{"compound": "ZrNi2Ga on Si(001), with segregated Al", "method": "ML-r2SCAN with HSE06 band edges", "remark": "this method failed a lab check", "Schottky barrier to the conduction band [eV]": 0.4}